Properties predicted by machine learning for materials that may not exist:

Calculations on amorphous Hf86La7Ti7 oxide with ML-r2SCAN+rVV10 (remark: a learned potential made the glass) yield a density (d) of 8.89 g/cc.
Calculations on amorphous Si₃₁.₄La₅.₁O₄₉.₅N₁₄ with ML-r2SCAN+rVV10 (remark: a learned potential made the glass) yield a density (d) of 3.15 g/cc.